Surrogate-model predictions

At the ML-r2SCAN+rVV10 level, Pm-3m UO3(110) on F-43m GaAs(110) shows a work of separation per unit area of 1.05 J m-2. At the ML-r2SCAN+rVV10 level, Cmc21 Rb2Se3(010) on Fm-3m Cs2TeBr6(100) shows a work of separation per unit area of 0.25 J m-2. At the ML-r2SCAN+rVV10 level, I4/mmm Gd2BiO2(001) on Fm-3m CaS(100) (remark: this method failed a lab check: work of separation) shows a work of separation per unit area of 0.99 J m-2. According to ML-r2SCAN+rVV10, Cmcm HfSi2(010) on I-42m Zr3GeO8(101) (remark: this method failed a lab check: work of separation) has a work of separation per unit area of 2.17 J m-2. At the ML-r2SCAN+rVV10 level, Fm-3m Ir(100) on Fd-3m HfW2(111) shows a work of separation per unit area of 6.97 J m-2. According to ML-r2SCAN+rVV10, the LiCl(001) (rock salt type)–Cd(0001) interface (remark: this method failed a lab check: a work of adhesion's change between two substrates) has an interface separation energy of 0.32 J m-2. According to ML-r2SCAN+rVV10, the Rh(111) (Fm-3m)/PbBr₂(001) (Pnma) interface (remark: this method failed a lab check: work of separation) has a work of separation per unit area of 1 J m-2. At the ML-r2SCAN+rVV10 level, the Sr₂Ru₃O₁₀(100) (C2/m)/NbB(001) (Cmcm) interface shows a work of separation per unit area of 3.17 J m-2. According to ML-r2SCAN+rVV10, Tl(0001) on TiB(101) (FeB structure) (remark: this method has passed no lab check, and failed one on pairs that react) has an interface separation energy of 1.77 J m-2. According to ML-r2SCAN+rVV10, the Na₃OCl(100) (Pm-3m)/NaF(100) (Fm-3m) interface has a work of separation per unit area of 0.76 J m-2. According to ML-r2SCAN+rVV10, the IrO₂(100) (P4₂/mnm)/Cu₂HgGeS₄(110) (I-42m) interface (remark: this method failed a lab check: work of separation) has a work of separation per unit area of 1.46 J m-2. At the ML-r2SCAN+rVV10 level, the Ni₂In₃(10-10) (P-3m1)/Ag₂BaS₂(10-11) (P-3m1) interface (remark: this method failed a lab check: work of separation) shows a work of separation per unit area of 1.06 J m-2. At the ML-r2SCAN+rVV10 level, the Nb₅Ge₃(110) (I4/mcm)/ZrO₂(110) (Fm-3m) interface (remark: this method failed a lab check: work of separation) shows a work of separation per unit area of 2.32 J m-2. At the ML-r2SCAN+rVV10 level, the Bi₂Ir₂O₇(100) (Fd-3m)/HfW₂(100) (Fd-3m) interface shows a work of separation per unit area of 5.17 J m-2. At the ML-r2SCAN+rVV10 level, the PtSn(10-10) (P6₃/mmc)/CaS(100) (Fm-3m) interface (remark: this method failed a lab check: work of separation) shows a work of separation per unit area of 0.77 J m-2. At the ML-r2SCAN+rVV10 level, the LaSF(001) (P4/nmm)/WO₃(001) (P4/nmm) interface shows a work of separation per unit area of 0.28 J m-2. According to ML-r2SCAN+rVV10, the Ta₃N₅(110) (Cmcm)/K₂SO₄(100) (Pnma) interface has a work of separation per unit area of 0.71 J m-2. At the ML-r2SCAN+rVV10 level, R-3m Bi2Te2S(0001) on R-3m Ba3P2O8(0001) shows a work of separation per unit area of 0.25 J m-2. At the ML-r2SCAN+rVV10 level, the ZrO₂(−111) (baddeleyite structure)–TiAl(101) interface (remark: this method failed a lab check: a work of adhesion's change between two substrates) shows an interface separation energy of 1.62 J m-2. According to ML-r2SCAN+rVV10, the HfSi(210) (Pnma)/K₂S₃(010) (Cmc2₁) interface (remark: this method failed a lab check: work of separation) has a work of separation per unit area of 1.87 J m-2. According to ML-r2SCAN+rVV10, the ScGe(001) (Cmcm)/Bi₃Se₄(0001) (R-3m) interface has a work of separation per unit area of 1.23 J m-2. At the ML-r2SCAN+rVV10 level, the In(110) (I4/mmm)/InGaO₃(0001) (P6₃/mmc) interface (remark: this method failed a lab check: work of separation) shows a work of separation per unit area of 1.14 J m-2. According to ML-r2SCAN+rVV10, I4/mcm Ta2Ni(110) on Fddd TiGe2(010) has a work of separation per unit area of 4.44 J m-2. At the ML-r2SCAN+rVV10 level, Fe(110) on Ti-ended CaTiO3(010) (orthorhombic perovskite structure) (remark: this method failed a lab check: a work of adhesion's change between two substrates) shows an interface separation energy of 2.02 J m-2. At the ML-r2SCAN+rVV10 level, the Rh(100) (Fm-3m)/Ir₄Si₅(10-1) (P2₁/m) interface shows a work of separation per unit area of 4.32 J m-2. At the ML-r2SCAN+rVV10 level, the SiO₂(100) (I-42d)/BaSe₃(001) (P-42₁m) interface shows a work of separation per unit area of 1.6 J m-2. According to ML-r2SCAN+rVV10, the K(111) (Im-3m)/HgIn(01-12) (R-3m) interface has a work of separation per unit area of 0.94 J m-2. According to ML-r2SCAN+rVV10, R-3m B13C2(01-12) on F-43m ZnS(110) (remark: this method failed a lab check: work of separation) has a work of separation per unit area of 1.96 J m-2. According to ML-r2SCAN+rVV10, the TiRe(100) (Pm-3m)/PtGeSe(100) (Pca2₁) interface (remark: this method failed a lab check: work of separation) has a work of separation per unit area of 3.39 J m-2. At the ML-r2SCAN+rVV10 level, Fm-3m LaMg3(100) on Pnma Co2Si(001) shows a work of separation per unit area of 3.15 J m-2. According to ML-r2SCAN+rVV10, the PdGa(111) (P2₁3)/Pt₃Te₄(0001) (R-3m) interface has a work of separation per unit area of 1.65 J m-2. At the ML-r2SCAN+rVV10 level, the WB₂(0001) (P6₃/mmc)/Ge₂ON₂(100) (Cmc2₁) interface (remark: this method failed a lab check: work of separation) shows a work of separation per unit area of 3.71 J m-2.